Surrogate-model predictions

estimated r2SCAN+rVV10 predicts that R-3 CaSnO3(10-14) on Fm-3m K2Te(110) has an ideal work of separation (W_sep) of 0.87 J/m^2.
estimated r2SCAN+rVV10 gives TaO2(101) deposited on Sr4As2O(101) (remark: this method failed a lab check: work of separation) an ideal work of separation (W_sep) of 1.4 J/m^2.